Machine-learning estimates, not calculations

formula & symmetry & system & functional & remark & result \\
\hline
monoclinic HfO2 & P21/c & Cu_i-N_i complex & surrogate HSE06 & - & binding energy (positive if they attract) (Cu_i(+2) + N_i(+2) → Cu_i–N_i(+4)) -0.54 eV \\
3C-SiC & - & Mn on the Si site paired with a S_Si substitution & ML-HSE06 & - & pair binding energy (Mn_Si(-1) + S_Si(+1) → Mn_Si–S_Si(0)) 0.96 eV \\
α-Al2O3 & - & Mn on Al's site next to interstitial K & ML-predicted HSE06 & shallow levels aren't counted & depth of the +1/0 level below the CBM 5.05 eV \\
ZrO2 & P42/nmc & vanadium migration by the interstitial mechanism, tetragonal, charge 0 & surrogate DFT-HSE06 & - & migration barrier 1.99 eV \\